{"formula": "Ti2H4Cl5NaO6", "sg": "C2/c", "xc": "ML-r2SCAN+rVV10", "density [g/cc]": 2.33}
{"formula": "HfKLi3O4", "sg": "C2/c", "xc": "ML-r2SCAN", "net spin moment [μB per atom]": 0.000}
{"formula": "ReK2Cs3O6", "sg": "C2/m", "xc": "ML-r2SCAN shifted to the HSE06 gap", "constringence": 16.1}
{"formula": "Mo6Sc3Y5O30", "sg": "P21/c", "xc": "ML-r2SCAN", "splitting of the top two valence bands [eV]": 0.000}
{"formula": "CaPb3K8Cl16", "sg": "C2/m", "xc": "ML-r2SCAN+rVV10", "net spin moment [μB per atom]": 0.000}
{"formula": "Ta2Nb4K2As9", "sg": "C2/m", "xc": "ML-r2SCAN+rVV10", "cohesion energy [eV atom⁻¹]": 4.96}
{"formula": "HgAu2SiSe2S2", "sg": "C2", "xc": "ML-r2SCAN", "longitudinal piezoelectric g constant maximised over direction [mV m/N]": 123}
{"formula": "NbCaF6", "sg": "C2/m", "xc": "ML-r2SCAN", "energy separation to the next conduction band [eV]": 0.00}